Crystal  Method  Remark  n-type barrier height [eV]
Lu on GaN(000-1)  ML-r²SCAN with HSE06 band edges  this method failed a lab check  0.29
β-Ga$_{2}$O$_{3}$(001) covered by Ta  ML-r²SCAN with HSE06 band edges  this method failed a lab check  0.01
Si(111) covered by LaZn  ML-r²SCAN with HSE06 band edges  this method failed a lab check  0.31
GaN(000-1) covered by Fe$_{3}$Si  ML-r²SCAN with HSE06 band edges  this method failed a lab check  0.50
Ga$_{2}$AsSb(001) covered by V  ML-r²SCAN with HSE06 band edges  this method failed a lab check  0.16
ZnO(10-10) covered by ErAu$_{2}$  ML-r²SCAN with HSE06 band edges  this method failed a lab check; 4f levels left out  -0.37
Eu on 4H-SiC(000-1)  ML-r²SCAN with HSE06 band edges  this method failed a lab check  2.41
6H-SiC(000-1) covered by Sc$_{3}$CoC$_{4}$  ML-r²SCAN with HSE06 band edges  this method failed a lab check  0.81
La3In on SiGe(110)  ML-r²SCAN with HSE06 band edges  this method failed a lab check  0.66
AlGaN$_{2}$(10-10) covered by ErGa$_{3}$  ML-r²SCAN with HSE06 band edges  this method failed a lab check; 4f levels left out  1.64
AlGaAs$_{2}$(001) covered by LaNi$_{3}$  ML-r²SCAN with HSE06 band edges  this method failed a lab check  0.53
AlN(10-10) covered by PdCu  ML-r²SCAN with HSE06 band edges  this method failed a lab check  3.34